# Machine-learning estimates for possibly hypothetical materials (not calculations)

Calculations on Sr₂Zn₇In₉Ga₃ (space group R3̄m) with ML-r2SCAN yield a free-carrier plasma frequency of 4.9 eV.
Calculations on Sr₂MnPt₃Ge₄ (space group P4̄m2) with ML-r2SCAN yield a free-carrier plasma frequency of 3.6 eV.
With ML-r2SCAN+rVV10, we obtain for Ba₂Ag₄Sb₃Ge (space group P4̄m2) a free-carrier plasma frequency of 3.4 eV.
With ML-r2SCAN, we obtain for HfCo₂Ga₃ (space group P6/mmm) a free-carrier plasma frequency of 2.4 eV.